These calculated values have been blurred a little, so none is exact.

When tellurium substituted for arsenic or phosphorus at the interface between In₀.₅Ga₀.₅P and the GaAs(001) substrate (1.56×10¹⁴ cm⁻²) is treated with approximate HSE, the dopant energy at the interface relative to that in bulk GaAs is -0.07 eV.
Result for a crystalline MoZrC₂ electrode on a-ZrO₂, interfacial oxygen 2 nm⁻² (remark: a learned potential made the glass), approximate r²SCAN level, work of adhesion Wad for rigid separation: about 4.15 J/m².
What does approximate r²SCAN+rVV10 with HSE06 band edges give for the valence band lineup (phosphorene measured from Sb₂Te₃) of Sb2Te3 on phosphorene (remark: this method failed a lab check: barrier for holes)? 0.37 eV.
Result for Au migration by the vacancy mechanism in Ag (Fm-3m, fcc, on Ag's site, paired with a vacancy of Ag), approximate r²SCAN level, 3D migration barrier: about 0.64 eV.
Next is monolayer ZrS2 on ZrN(100), where approximate r²SCAN+rVV10 puts the work of adhesion W_adh for rigid separation at about 2.21 J/m².
Using approximate HSE, we find that the metastable trap depth Ec − Et (4-/5-) for a vacancy of Hf next to interstitial H in HfZrO4 (Pc, an ordered alloy) (remark: v_Hf–H_i(-5) may not be converged) is 1.31 eV.
For a vacancy–Mg defect pair (V_{P}–Mg_{Ga}) in zinc-blende GaP, approximate HSE gives the trap depth Ec − Et (0/1-) as 0.57 eV.
In the case of an Ir(100) contact to ML phosphorene (remark: the sheet didn't stay whole), the work of adhesion W_adh for rigid separation from approximate r²SCAN+rVV10 is about 5.95 J/m².
For an Ag(110) contact to ML HfSe₂, the approximate r²SCAN+rVV10 work of adhesion W_adh for rigid separation is about 1.24 J/m².
Going by approximate HSE, the dopant energy at the interface relative to that in bulk Si₀.₅Ge₀.₅ for Si₀.₅Ge₀.₅ on (111) Si with Pb substitution for either Ge or Si at the interface (1.95×10¹⁴ cm⁻²) (remark: the alloy is an ordered stand-in) should be -0.05 eV.
When the Al₀.₉₃₇₅Ga₀.₀₆₂₅As/Al₀.₇₅Ga₀.₂₅As interface on GaAs(001) is treated with approximate HSE06 with spin–orbit coupling, the conduction band lineup (Al₀.₇₅Ga₀.₂₅As measured from Al₀.₉₃₇₅Ga₀.₀₆₂₅As) is about -0.11 eV.
Entry for an Y–Li defect pair (Y_{Al}–Li_{Al}) in wurtzite AlN (P6₃mc): approximate HSE pair binding energy for Fermi energy at the conduction band edge (energy released on pairing) = about 0.2 eV.
Density functional theory with approximate HSE06 with spin–orbit coupling puts the valence band lineup (InAs measured from Al₀.₆₂₅Ga₀.₃₇₅As₀.₂₅Sb₀.₇₅) for InAs/Al0.625Ga0.375As0.25Sb0.75 on InAs0.6875P0.3125(001) at about -0.30 eV.
